Machine-learning estimates, not calculations

alpha-quartz SiO2 [P3221], complex of a K interstitial and an O interstitial by surrogate HSE06 -> binding energy of the neutral pair 5.04 eV
2H-MoS2 [P63/mmc], complex of manganese at a molybdenum site and a chromium interstitial by estimated HSE06 -> binding energy with pair and constituents neutral 1.37 eV
wurtzite GaN [P63mc], Cu substituting for Ga next to the Li_i defect by surrogate HSE06 -> binding energy (positive if they attract) (Fermi level at the conduction band's bottom) 1.56 eV
bixbyite In2O3 [Ia-3], silicon substituting for oxygen next to tantalum in place of one indium atom by estimated HSE06 -> binding energy, neutral complex from neutral partners 1.61 eV
HfZrO4 [Pc], gallium on the hafnium site paired with lanthanum in place of one zirconium atom, an ordered alloy by estimated HSE06 -> energy gain upon Ga_Hf(+1) + La_Zr(+1) → Ga_Hf–La_Zr(+2) 1.19 eV
sinoite (Si2N2O), complex of a P_Si substitution and an extra, interstitial chromium atom by surrogate HSE06 -> complex binding energy for total charge -3 2.03 eV
β-Ga2O3, vacant Ga site beside a Re_Ga substitution by estimated HSE06 -> binding energy in the neutral charge state 5.65 eV
zinc-blende GaAs, vacancy of Ga next to interstitial As by estimated HSE06 -> energy lowering upon pairing, v_Ga(-2) + As_i(+1) → v_Ga–As_i(-1) 2.43 eV
wurtzite AlN [P63mc], Zn on Al's site next to interstitial Ni by ML-HSE06 -> binding energy (positive if they attract) (Zn_Al(-1) + Ni_i(+2) → Zn_Al–Ni_i(+1)) 1.62 eV
crystalline InGaZnO4, with Ga and Zn ordered in rows, substitutional Y on the Ga site with substitutional Fe on the In site as its nearest neighbour by ML-HSE06 -> charge-neutral pair binding energy 0.14 eV
BN [F-43m], complex of the In_B substitutional defect and Ti at a site normally held by B at nearest-neighbour separation by ML-estimated HSE06 -> binding energy with the Fermi level at mid-gap 0.09 eV
3C-SiC, complex of sulfur on the carbon site and a fluorine atom at an interstitial site by estimated HSE06 -> pair binding energy for a Fermi level at mid-gap 1.11 eV
alpha-Al2O3 [R-3c], nearest-neighbour configuration of interstitial O and Re substituting for Al by ML-estimated HSE06 -> charge-neutral pair binding energy 2.57 eV
monoclinic HfO2 [P21/c], complex of substitutional boron on the hafnium sublattice and an extra, interstitial lithium atom by ML-predicted HSE06 -> binding energy in the neutral charge state 5.94 eV
germanium, Zn on Ge's site next to Zn on Ge's site by estimated HSE06 -> binding energy of the neutral pair -0.11 eV
rhombohedral LaAlO3 [R-3c], Si substituting for O immediately neighbouring Cd on the La sublattice by estimated HSE06 -> binding energy of the +1 complex 1.67 eV
rutile TiO2, nearest-neighbour pair of one Sr atom in place of a host Ti atom and substitutional Re on the Ti site by ML-estimated HSE06 -> fixed-charge binding energy for Re_Ti(+3) + Sr_Ti(-2) → Re_Ti–Sr_Ti(+1) 0.48 eV
2H-WSe2 [P63/mmc], As_W-Ge_W pair by ML-HSE06 -> E_B (neutral) 0.11 eV
diamond, complex of interstitial Cu and interstitial Mn by ML-estimated HSE06 -> pair binding energy at total charge 0 2.97 eV
m-ZrO2, N_i-N_i pair by ML-estimated HSE06 -> binding energy (positive if they attract) (Fermi level at the conduction band's bottom) -0.48 eV
tetragonal SrTiO3 [I4/mcm], nearest-neighbor pair of an In_Sr substitution and gallium substituting for strontium by surrogate HSE06 -> binding energy of the neutral pair 0.29 eV
diamond cubic Si [Fd-3m], Pd-on-Si substitution and Al occupying one Si site side by side by estimated HSE06 -> binding energy of the pair in charge state -1 0.58 eV
cubic Sc2O3 [Ia-3], Mg_Sc-Fe_i pair by estimated HSE06 -> binding energy (attraction positive) for Mg_Sc(-1) + Fe_i(+1) → Mg_Sc–Fe_i(0) 0.61 eV
zinc-blende InP [F-43m], substitutional potassium on the indium sublattice paired with titanium in place of one indium atom by ML-estimated HSE06 -> association energy for K_In(0) + Ti_In(+1) → K_In–Ti_In(+1) 0.49 eV